{"compound": "Ir(111) on AlF3(01−12) (rhombohedral trifluoride structure)", "method": "ML-r2SCAN+rVV10 with HSE06 band edges", "n-SBH [eV]": 2.41}
{"compound": "PbTiO3/BaxSr1−xZrO3 (x = 0.5) heterostructure, (001) orientation, at the in-plane lattice constant of Ba0.5Sr0.5ZrO3", "method": "an ML model of a dielectric-dependent hybrid + SOC", "remark": "this method failed a lab check", "Ec(Ba0.5Sr0.5ZrO3) - Ec(PbTiO3) [eV]": 1.88}